These calculated values have been blurred a little, so none is exact

With approximate r2SCAN, we obtain for the +2 state of Ca atom at an interstitial site in InGaAs2 (P-4m2) (ordered zinc-blende) a migration barrier (within the (0 0 1) plane) of 1.5 eV.

Calculations on a nitrogen interstitial in wurtzite GaN (P63mc) with approximate HSE06 yield a thermodynamic +1/0 level above the valence band of 2.2 eV.

With approximate r2SCAN, we obtain for the +2 state of Zr_int in MoS2 (bulk 2H, unpaired electrons: 2) (remark: r2SCAN's barrier changed by -0.22 eV from the smaller supercell to the larger, so it may not be converged in the cell's size; The lowest form's or the saddle's largest moves, in the smaller cell and then in HSE06, add up to over 0.8 Å, so HSE06's value is less sure) an activation energy for migration (within the (0 0 1) plane) of 1.48 eV.

With approximate HSE06, we obtain for a complex of Si on the Al site and a H atom at an interstitial site in α-Al2O3 (R-3c) (remark: Si_Al–H_i(-2) has rearranged away from the named sites; some electrons of Si_Al(-3) may be the host's own) a binding energy with the Fermi level at the conduction band's bottom of 1.04 eV.

With approximate HSE06, we obtain for interstitial C atoms in charge state +4 in Y2O3 (Ia-3) (bixbyite) a migration barrier (in all three dimensions) of 2.19 eV.

Calculations on Sr at a site normally held by Hf next to a single Ga atom replacing Hf in Hf0.5Zr0.5O2 in hafnia's polar orthorhombic form, with Hf and Zr in alternate (001) planes with approximate HSE06 (remark: the host may rearrange around Ga_Hf–Sr_Hf(0)) yield an energy released by the reaction Ga_Hf(0) + Sr_Hf(0) → Ga_Hf–Sr_Hf(0) of 1.55 eV.

Calculations on silver migration by the interstitial mechanism in HfSiO4 (I41/amd) (zircon-type, charge +1) with approximate HSE06 yield a migration barrier (along [0 0 1]) of 0.44 eV.

Calculations on an In atom occupying a Ga site next to a Li interstitial in β-Ga2O3 with approximate HSE06 yield a pair binding energy at total charge +1 of -0.16 eV.

Calculations on one N atom in place of a host B atom paired with Mg at a site normally held by B at nearest-neighbour distance in hexagonal BN with approximate HSE06 yield a ε(0/-1) − E_V of 4.25 eV.

Calculations on the Cu_Zn substitutional defect immediately neighbouring an extra Zn atom between lattice sites in wurtzite ZnO (P63mc) with approximate HSE06 yield a binding energy (positive if they attract) (Fermi level at mid-gap) of 0.91 eV.

With approximate HSE06, we obtain for one O atom in an interstitial position as a nearest neighbour of interstitial O in α-quartz SiO2 (P3221) an association energy for O_i(-1) + O_i(-1) → O_i–O_i(-2) of 0.39 eV.

Calculations on Si vacancy in diamond cubic Si (Fd-3m) with approximate HSE06 (remark: the host may rearrange around v_Si(-2)) yield an energy of the -1/-2 transition below the conduction band bottom of -0.71 eV.

With approximate HSE06, we obtain for a nearest-neighbor pair of Zr in place of one Sc atom and a F_O substitution in cubic Sc2O3 (Ia-3) a complex binding energy, F_O(+1) + Zr_Sc(0) → F_O–Zr_Sc(+1) of -0.27 eV.

With approximate r2SCAN, we obtain for Br migration by the interstitial mechanism in LaAlO3 (R-3c) (rhombohedral, charge -1) a migration barrier (in all three dimensions) of 1.38 eV.

Calculations on a single Al atom replacing Ge and the Y-on-Ge substitution side by side in alpha-quartz GeO2 (P3121) with approximate HSE06 (remark: Al_Ge–Y_Ge can rearrange into a lower defect; Y_Ge can rearrange into a lower defect) yield a binding energy (positive if they attract) (Al_Ge(-1) + Y_Ge(-1) → Al_Ge–Y_Ge(-2)) of -0.65 eV.

With approximate HSE06, we obtain for the La_Zr-H_i pair in zircon (ZrSiO4) a binding energy (positive if they attract) (La_Zr(-1) + H_i(+1) → La_Zr–H_i(0)) of 0.15 eV.

Calculations on the F_O substitutional defect with one C atom in place of a host O atom as its nearest neighbour in bixbyite In2O3 with approximate HSE06 yield a binding energy of the complex formed via C_O(+2) + F_O(+1) + 4 e⁻ → C_O–F_O(-1) of 0.35 eV.

With approximate r2SCAN, we obtain for substitutional Cl on the O sublattice diffusing with a O vacancy in the +1 charge state in SnO2 (P42/mnm) (rutile) (remark: The lowest form has the vacancy as far from the guest as the definition allows, so they may repel, and be kept together only by the definition) a migration barrier (along [0 0 1]) of 3.95 eV.

Calculations on an O vacancy beside Mg substituting for Hf in HfO2 (Pca21) with approximate HSE06 (remark: the host may rearrange around Mg_Hf(0)) yield a binding energy for all-neutral constituents of 7.16 eV.

Calculations on migration of interstitial F in SiC (F-43m) (3C, charge -1) with approximate HSE06 (remark: At the lowest form or the saddle a carrier is only weakly bound, and spreads over much of the supercell; At the highest saddle the closed shell isn't the lowest electronic state) yield a migration barrier (in all three dimensions) of 2.97 eV.

Calculations on Al on Zr's site next to F on O's site in monoclinic ZrO2 with approximate HSE06 yield a location of ε(+1/0) above the valence band edge of 0.05 eV.

With approximate HSE06, we obtain for As in place of one Ga atom in zinc-blende GaAs a +1/0 thermodynamic level (from VBM) of 0.66 eV.

Calculations on the +1 state of Li atom at an interstitial site in TiO2 (anatase) with approximate r2SCAN yield a migration energy (in all three dimensions) of 0.31 eV.

Calculations on O on interstitial sites [0] in InP (zinc-blende) with approximate r2SCAN yield a long-range migration barrier (in all three dimensions) of 2.8 eV.

Calculations on Ti at a site normally held by Si in the first coordination shell of the C_Si substitutional defect in beta-Si3N4 (P63/m) with approximate HSE06 (remark: some electrons of C_Si–Ti_Si(-4) may be the host's own; C_Si–Ti_Si(-4) may not be converged) yield a binding energy (positive if they attract) (C_Si(-2) + Ti_Si(-2) → C_Si–Ti_Si(-4)) of -0.33 eV.

With approximate HSE06, we obtain for a nearest-neighbor pair of a F_i interstitial and a missing germanium atom in diamond-cubic Ge an energy of the -2/-3 transition above the valence band top of 1.01 eV.

With approximate HSE06, we obtain for one N atom in place of a host O atom as a nearest neighbour of Sr at a site normally held by La in hexagonal La2O3 (remark: N_O–Sr_La(+6) may not be converged; the host may rearrange around N_O(+7); N_O(+7) may not be converged; the host may rearrange around Sr_La(+1)) a binding energy with the Fermi level at the host's own trapped hole's level of 1.05 eV.

With approximate HSE06, we obtain for interstitial gallium diffusion in C (Fd-3m) (diamond-cubic, charge +1) a kinetic barrier to long-range diffusion (along [0 1 1]) of 3.03 eV.

With approximate HSE06, we obtain for Na substituting for Sr beside F replacing an O atom in tetragonal SrTiO3 (remark: sensitive to the host's soft mode; the perfect host can distort, which the reference lacks) a binding energy with pair and constituents neutral of 3.08 eV.

Calculations on a F atom occupying an O site next to F on the O site in Si2N2O (Cmc21) with approximate HSE06 (remark: the host may rearrange around F_O(0)) yield a E_B (neutral) of 1.68 eV.

Calculations on Hf at a site normally held by Al immediately neighbouring the Si_Al substitutional defect in wurtzite AlN with approximate HSE06 yield a transition level below conduction band (0/-1) of 1.13 eV.

With approximate HSE06, we obtain for oxygen on the phosphorus site next to oxygen at a phosphorus site in zinc-blende GaP (remark: the host may rearrange around O_P–O_P(0)) a transition level for 0/-2 relative to the VBM of 2.05 eV.